Cu2CdSiSe4 (R3), Cu migration by the vacancy mechanism, charge: 1, path: the easiest | ML-r²SCAN on a learned potential's paths | migration barrier: 0.8 eV
BiScO$_3$ (R3c, #161), O vacancy diffusion, ion charge: -2, path: the easiest | ML-r²SCAN on a learned potential's paths | migration barrier: 0.5 eV
SnSe (Fm-3m, #225), Se hopping between interstitial positions, path: the easiest | ML-r²SCAN on a learned potential's paths | migration barrier: 0.3 eV
Ta$_7$NbVSe$_8$ (P4/nmm, #129), Se hopping between interstitial positions, path: the easiest | ML-r²SCAN on a learned potential's paths | migration barrier: 0.8 eV
Sr2La2Zr2N4O19 (Pmmm), La migration by the vacancy mechanism, charge: 3, path: the easiest | ML-r²SCAN on a learned potential's paths | migration barrier: 2.4 eV
MgAl$_4$O$_7$ (C2/c, #15), Mg vacancy diffusion, ion charge: 2, path: the easiest | ML-HSE06 on a learned potential's paths | migration barrier: 2.5 eV
BaZnScS$_3$ (P2$_1$2$_1$2$_1$, #19), Zn vacancy diffusion, ion charge: 1, path: the easiest | ML-HSE06 on a learned potential's paths | migration barrier: 1.2 eV
SiNI (Pca2$_1$, #29), I hopping between interstitial positions, ion charge: 1, path: the easiest | ML-HSE06 on a learned potential's paths | migration barrier: 0.6 eV
Cs$_2$KCoCl$_6$ (Immm, #71), K hopping between interstitial positions, ion charge: 1, path: the easiest | ML-r²SCAN+U+rVV10 on a learned potential's paths | migration barrier: 0.3 eV
apatite-type Sr$_5$(PO$_4$)$_3$F, Sr hopping between interstitial positions, ion charge: 2, path: the easiest | ML-HSE06 on a learned potential's paths | migration barrier: 1.4 eV
AgCuPS$_4$ (I-4, #82), S vacancy diffusion, path: the easiest | ML-r²SCAN+rVV10 on a learned potential's paths | migration barrier: 0.7 eV
Lu$_3$Rh$_2$Cd (P4/mmm, #123), Rh vacancy diffusion, path: the easiest | ML-r²SCAN on a learned potential's paths | migration barrier: 2.0 eV
infinite-layer BaCuO$_2$, O vacancy diffusion, path: the easiest | ML-r²SCAN on a learned potential's paths | migration barrier: 0.9 eV
ZnRhF$_6$ (R-3, #148), F vacancy diffusion, ion charge: -1, path: the easiest | ML-r²SCAN on a learned potential's paths | migration barrier: 0.6 eV
IrPtGe (P4/nmm, #129), Ir vacancy diffusion, path: the easiest | ML-r²SCAN on a learned potential's paths | migration barrier: 2.5 eV
Sr$_3$Y$_2$O$_5$S (P4/mmm, #123), O vacancy diffusion, ion charge: -2, path: the easiest | ML-r²SCAN on a learned potential's paths | migration barrier: 0.6 eV
AgSe2 (Pa-3), Ag migration by the vacancy mechanism, path: the easiest | ML-r²SCAN on a learned potential's paths | migration barrier: 0.7 eV
Ac$_2$CdMnO$_6$ (C2/m, #12), Ac hopping between interstitial positions, ion charge: 2, path: the easiest | ML-r²SCAN+U on a learned potential's paths | migration barrier: 1.1 eV
CaO2 (Pa-3), Ca migration by the vacancy mechanism, charge: 2, path: the easiest | ML-r²SCAN on a learned potential's paths | migration barrier: 1.3 eV
CaTiO$_3$ (Pnma, #62), O vacancy diffusion, ion charge: -2, path: the easiest | ML-r²SCAN on a learned potential's paths | migration barrier: 0.6 eV
AgCd$_2$FeS$_4$ (Pmn2$_1$, #31), Ag vacancy diffusion, ion charge: 1, path: the easiest | ML-HSE06 on a learned potential's paths | migration barrier: 1.0 eV
KErS$_2$ (P6$_3$/mmc, #194), S vacancy diffusion, ion charge: -2, path: the easiest | ML-r²SCAN+rVV10 on a learned potential's paths | migration barrier: 1.4 eV
InAl$_3$Sb$_4$ (P-43m, #215), Al hopping between interstitial positions, ion charge: 3, path: the easiest | ML-HSE06 on a learned potential's paths | migration barrier: 1.0 eV
Mg$_3$BeS$_4$ (I-42m, #121), Be vacancy diffusion, ion charge: 2, path: the easiest | ML-r²SCAN on a learned potential's paths | migration barrier: 1.3 eV
Tl-leucite (TlAlSi$_2$O$_6$), Al vacancy diffusion, ion charge: 2, path: the easiest | ML-HSE06 on a learned potential's paths | migration barrier: 2.1 eV
In$_2$SeS$_2$ (Immm, #71), In hopping between interstitial positions, ion charge: 3, path: the easiest | ML-r²SCAN+rVV10 on a learned potential's paths | migration barrier: 0.8 eV
Mg$_2$Rh$_5$GeB$_2$ (P4/mbm, #127), Rh hopping between interstitial positions, path: the easiest | ML-r²SCAN on a learned potential's paths | migration barrier: 0.2 eV
SrRuP (Pnma, #62), Sr vacancy diffusion, path: the easiest | ML-r²SCAN on a learned potential's paths | migration barrier: 0.8 eV
CrSbS3 (Pnma), Cr migration by the vacancy mechanism, charge: 3, path: the easiest | ML-HSE06 on a learned potential's paths | migration barrier: 1.9 eV
InNbO$_4$ (C2/m, #12), In vacancy diffusion, ion charge: 3, path: the easiest | ML-HSE06 on a learned potential's paths | migration barrier: 1.6 eV
AgBS$_2$ (I-42d, #122), S vacancy diffusion, path: the easiest | ML-r²SCAN+rVV10 on a learned potential's paths | migration barrier: 0.8 eV
Sr$_3$Co(SN)$_3$ (P6$_3$/m, #176), Sr hopping between interstitial positions, ion charge: 2, path: the easiest | ML-HSE06 on a learned potential's paths | migration barrier: 0.9 eV